* Pa2S2C3 (space group C2/m), (1 1 -1) surface plane: ML-DFT-r2SCAN adsorption energy of CO calculated with the r²SCAN functional -1.0 eV
* LaMg4Rh2 intermetallic (space group P42/mnm), (2 0 1) surface plane: an ML model of the study of adsorption in HSE06+D4 (starting from r2SCAN's structures) E_ads of CO (HSE06+D4) -1.9 eV
* TiNiCu intermetallic (space group I4mm), (1 0 0) surface plane: ML-RPBE E_ad of C using RPBE 1.2 eV
* MoB (space group Cmcm), (011) surface: an ML model of the study of adsorption in HSE06+D4 (starting from r2SCAN's structures) HSE06+D4 adsorption energy of hydrogen -0.8 eV
* In3RuAl4 (space group P4/mmm), (104) surface: ML-RPBE E_ad of C using RPBE 2.9 eV
* Ge3TlH (space group Pm-3m), (1 0 0) surface plane: ML-DFT-r2SCAN r2SCAN-calculated sulfur adsorption energy ΔE_S -0.8 eV
* FeGaO4 (iron gallium oxide) (space group P21/c), (1 0 -1) surface plane: an ML model of the study of adsorption in HSE06 (starting from r2SCAN's structures) adsorption energy E_ads of CO calculated with the HSE06 hybrid functional -0.9 eV
* ThFe2B2 (thorium iron boride) (space group R-3), (12-30) surface plane: ML-RPBE energy of adsorption of NH3 (GGA-RPBE) -0.9 eV
* RbPt2Se3 (rubidium platinum selenide) (space group R-3m), (0001) surface plane: an ML model of the study of adsorption in HSE06+D4 (starting from r2SCAN's structures) E_ads of OH (HSE06+D4) 1.4 eV
* Pd3CuN (palladium copper nitride) (space group Pm-3m), (1 1 0) surface plane: ML-RPBE energy of adsorption of OH (GGA-RPBE) 0.3 eV
* Ta4Rh3 intermetallic (space group P6/mmm), (0001) surface plane: an ML model of the study of adsorption in HSE06 (starting from r2SCAN's structures) adsorption energy E_ads of OH calculated with the HSE06 hybrid functional -1.7 eV
* TiMo intermetallic (space group Cmmm), (0 1 0) surface plane: an ML model of the study of adsorption in HSE06 (starting from r2SCAN's structures) adsorption energy E_ads of CO calculated with the HSE06 hybrid functional -2.9 eV